Machine-learned estimates follow: all values approximate what the named method would give, and none is a calculation or measurement. Some random noise has been added.

The ML-r²SCAN prediction for the segregation energy per dopant atom of the O interstitial in the interfacial region of Ti2Cu3/silicon(001) (remark: an idealized interface) is -0.7 eV.
Note that the ML-r²SCAN segregation energy per dopant atom for Pd at an interstitial site at the junction of vanadium monoboride (relaxed from COD 2107291) and germanium(001) (remark: an idealized interface) is -2.27 eV.
According to ML-r²SCAN, the segregation energy (energy change on moving the dopant from inside the semiconductor to its most stable interface site) for an extra O atom between lattice sites at the nickel arsenide/SiGe(001) interface (remark: an idealized interface) equals -1.4 eV.
In the case of an extra Co atom between lattice sites placed at the HfRh3-on-silicon(110) interface (remark: an idealized interface), the interface segregation energy from ML-r²SCAN is about -2.56 eV.
Using ML-r²SCAN, we find that the segregation energy (energy change on moving the dopant from inside the semiconductor to its most stable interface site) for a single Cl interstitial at the buried interface of a-TaYO4-covered silicon(001) (remark: an idealized interface; a learned potential made the glass) is about -4.88 eV.
ML-r²SCAN segregation energy (dopant energy at the best interface site minus that inside the semiconductor) for a single Ni interstitial sitting between the Zr5Ge3 film and the germanium(110) surface (remark: an idealized interface): -2.0 eV.
Density functional theory with ML-r²SCAN puts the bulk-to-interface transfer energy (dopant energy at the best interface site minus that in the semiconductor) for rhenium monosilicide on SiGe(001) with substitutional Sb on the Si site at the interface (remark: an idealized interface) at about -1.1 eV.
ML-r²SCAN predicts the solute segregation energy (energy with the dopant at its preferred interface site less that with it in the semiconductor) for Se substituting for Ge located at the germanium(111)/Ca5Si3 boundary (remark: an idealized interface) to be about -2.0 eV.
Next is the RhBi (relaxed from COD 9008914)/silicon(001) heterointerface hosting Sn substituting for Si (remark: an idealized interface), where ML-r²SCAN puts the segregation energy (negative when the best interface site is more stable than a site inside the semiconductor) at 0.0 eV.
Based on ML-r²SCAN, the bulk-to-interface transfer energy (dopant energy at the best interface site minus that in the semiconductor) for a substitutional N atom at the interface that germanium(111) forms with Zr3Si2 (remark: an idealized interface) is estimated at about -4.7 eV.
For the N interstitial at an interface site in the YGe/SiGe(001) stack (remark: an idealized interface), ML-r²SCAN gives the interface segregation energy as -2.75 eV.
When the titanium carbide/silicon(111) interface with an interstitial Cr atom (remark: an idealized interface) is treated with ML-r²SCAN, the interface segregation energy (lowest-energy interface site minus semiconductor bulk site) is -2.4 eV.
